These calculated values have been blurred a little, so none is exact.

The approximate r2SCAN+rVV10 with HSE06 band edges functional places the hole barrier for PdCoO2(01-12)/monoclinic HfO2(11-1) (remark: this method failed a lab check: a barrier's change between two metals on one substrate) at about 3.37 eV.
With the approximate r²SCAN functional, the top of the highest hop in which the guest moves for Co migration by the vacancy mechanism in Rh (Fm-3m, fcc, on Rh's site, paired with a vacancy of Rh) works out to 0.95 eV.
Entry for the H(i)-O(As) complex in GaAs: approximate HSE06 binding energy (positive if they attract) (O_As(+1) + H_i(-1) → O_As–H_i(0)) = about 1.9 eV.
The binding energy (positive if they attract) (Mg_Hf(0) + F_i(-1) → Mg_Hf–F_i(-1)) for the F(i)-Mg(Hf) complex in monoclinic HfO2 (P2_1/c, no. 14) (remark: Mg_Hf–F_i(-1) can rearrange into a lower defect; Mg_Hf–F_i can rearrange into a lower defect; F_i can rearrange into a lower defect), according to approximate PBE0, is 1.57 eV.
The approximate r2SCAN (Ansatz, on VASP's structure) segregation energy from the bulk for S for Si in plane 1 (site 1, with 4 Si as neighbours) at a contact of amorphous Ni0.50Si0.50 on Si, sample 3 is about -1.45 eV.
Approximate HSE06 + spin-orbit coupling puts the segregation energy from the bulk for aluminum substituted for germanium on the film side of the interface between amorphous Ti0.50(Si,Ge)0.50 and the Si0.5Ge0.5 substrate (sample 13, site 1, surrounded by 5 Ti and 1 Ge) at -0.9 eV.
With exchange and correlation described by approximate HSE06, the migration barrier (along [0 1 0]) for nickel interstitial migration in θ-Al2O3 (C2/m, no. 12, neutral charge state) is 0.2 eV.
Within approximate r2SCAN+rVV10 with HSE06 band edges, the electron barrier from the lower sheet into the upper for monolayer phosphorene stacked on monolayer MgPSe3 comes to about -0.31 eV.
As for Al for Si in plane 1 (site 5, with 1 Ti and 4 Si as neighbours) at a contact of amorphous Ti0.50Si0.50 on Si, wide sample 6, the segregation energy from the bulk with approximate HSE06 (VASP, unrelaxed) comes out at -1.40 eV.
The short answer is that the approximate HSE06 transition level above valence band (+1/0) for the N(O)-Mg(Ga) complex in β-Ga2O3 (C2/m, no. 12) (remark: Mg_Ga–N_O(+1) is lower with its parts further apart; Mg_Ga–N_O(+1) has rearranged away from the named sites; the host may rearrange around Mg_Ga–N_O(+1)) is 2.36 eV.
What does approximate r2SCAN+rVV10 with HSE06 band edges give for the electron barrier of MoP2(010)/Ca2SiO4(110) (remark: this method failed a lab check: a barrier's change between two metals on one substrate)? 5.1 eV.
Within approximate r²SCAN, the segregation energy (from the interior of Si) for Cu_i at the Si0.5Ge0.5/Si(111) heterointerface (areal density 1.95 × 10¹⁴ cm⁻²) (remark: another sort of site lies lower; the alloy is an ordered stand-in) comes to about -0.03 eV.
Based on approximate HSE06, the binding energy (positive if they attract) (between neutral defects) for the Cu(i)-C(O) complex in corundum (Al2O3) (remark: a level of C_O–Cu_i may be missing) is estimated at 6.3 eV.
The metastable transition level below conduction band (0/-1) that approximate HSE06 assigns to the Vac(La)-F(O) complex in A-type La2O3 (remark: the host may rearrange around F_O–v_La(0); F_O–v_La can rearrange into a lower defect) is about 3.5 eV.
The short answer is that the approximate HSE06 metastable transition level above valence band (+1/0) for Al on La's site next to interstitial H in hexagonal La2O3 (P-3m1) is about 5.3 eV.
In this work, the binding energy (positive if they attract) (Fermi level at mid-gap) for F on S's site next to a vacancy of S in 2H-MoS2 (P63/mmc) at the approximate HSE06 level is about 0.2 eV.
